Machine-learning estimates for materials that may not exist:

* amorphous Al–Sc–O–N (32.3 at.% Al, 10.2 at.% Sc, 44.8 at.% O and 12.6 at.% N): ML-r2SCAN meta-GGA (remark: a learned potential made the glass) energy of formation -2.8 eV/atom
* CaGe on GaSb(001): ML-r2SCAN meta-GGA specific interface energy γi -0.2 J m-2
* NaPdSn in Pnma, (001) surface: ML-r2SCAN meta-GGA surface formation energy 0.7 J m-2
* junction between HgₓMg₁₋ₓSe (x = 0.4375) and AlAs₁₋ₓSbₓ (x = 0.25) (substrate: GaSb(001)): ML-HSE06 + spin-orbit coupling (remark: this method failed a lab check) valence band offset ΔEv (positive if lower in AlAs₀.₇₅Sb₀.₂₅) -0.9 eV
* ScFe₁₇Ge₆ in P4bm: ML-r2SCAN meta-GGA compression modulus 140 GPa
* Cs₂La₂PbSi₁₁Ge₁₀P₂ in Pm: ML-r2SCAN meta-GGA enthalpy of formation -0.2 eV/atom
* V2H on AlN(0001): ML-r2SCAN meta-GGA specific interface energy γi 2.2 J m-2
* layered perovskite Ca₃Ti₂O₇ (100) on SiC (110) (F-43m): ML-r2SCAN+rVV10 (remark: this method failed a lab check) work of separation (WoS) 2.0 J m-2
* InAl₂P₃ in Cc, Ag-on-In substitution (Ag(In)): ML-r2SCAN with HSE06 band edges (remark: further charges may be stable) (0/1−) level relative to the valence band maximum 0.7 eV
* amorphous GeTeSe (atomic ratio Ge:Te:Se = 7:4:89): ML-r2SCAN meta-GGA (remark: a learned potential made the glass) DC dielectric constant 9
* Na₂Ga₂GeS₆ in I222: ML-r2SCAN+rVV10 compression modulus 28 GPa
* Ti₂In₅ on Si (001), with In segregation: ML-r2SCAN meta-GGA specific interface energy γi 0.9 J m-2